# Output of a DFT surrogate for materials that may not exist

MgZnO (Mg fraction 0.125)/InGaN (In fraction 0.1875) heterojunction, coherently strained to (0001)-oriented GaN
functional: ML-HSE06 with spin–orbit coupling
remark: this method failed a lab check
ΔEv (first layer relative to the second layer): -0.20 eV

hafnium metal [P6_3/mmc], dilute limit of Mg doping
functional: ML-r²SCAN
enthalpy of solution from the pure element: 0.38 eV

Li3Cr2Au12N13 [R-3m]
functional: ML-r²SCAN
formation energy per atom: 0.06 eV atom⁻¹

bilayer LaSeBr
functional: ML-r2SCAN+rVV10
remark: this method failed a lab check
work of adhesion: 0.258 J m⁻²

F2Hf3ZrN6 [C2/m]
functional: ML-r²SCAN
K0: 151 GPa

PdSnSe4 [C2/m]
functional: ML-r2SCAN+rVV10
remark: without LO-TO splitting
top zone-centre optical mode: 247 cm⁻¹

P6/mmm YSi2(11-20) on R-3 ZnGeO3(0001)
functional: ML-r2SCAN+rVV10 with HSE06 band edges
remark: this method failed a lab check
φBn: 0.59 eV

Mg6Fe9NiSb5 [R-3m], neutral Sb-site vacancy, Sb-rich
functional: ML-r2SCAN+rVV10
defect formation enthalpy ΔHf: 2.70 eV

Zn2Al3CrO8 [R-3m]
functional: ML-GW (G0W0 from r2SCAN)
estimated energy band gap: 5.46 eV

hcp Os(0001) grown on TiO2(110) [P4_2/mnm]
functional: ML-r2SCAN+rVV10
remark: this method failed a lab check
interfacial work of separation: 1.24 J m⁻²

TiSi deposited on CdS(10-10)
functional: ML-r2SCAN with HSE06 band edges
remark: this method failed a lab check
φBn: 0.15 eV

In0.4375Ga0.5625As/Hg0.125Mg0.875S0.625Te0.375 on InP(001)
functional: ML-HSE06 with spin–orbit coupling
remark: this method failed a lab check
ΔEv (first layer relative to the second layer): 0.78 eV

Li3Ta5O8 [R-3m]
functional: ML-r²SCAN
estimated energy band gap: 0.27 eV

NaNb0.25Sb0.75O3/KTaO3 heterojunction, coherently strained to (001)-oriented Ba0.5Pb0.5SnO3
functional: an ML model of a dielectric-dependent hybrid with spin–orbit coupling
remark: this method failed a lab check
ΔEv (first layer relative to the second layer): -0.21 eV

Sn4Mo24P2Pd3 [Pnma]
functional: ML-r²SCAN
unscreened plasma frequency: 2.55 eV

N52Si24H20O4 glass (ρ = 2.627 g/cm³)
functional: ML-r2SCAN+rVV10
remark: a learned potential made the glass
energy of formation from the elements: -1.00 eV atom⁻¹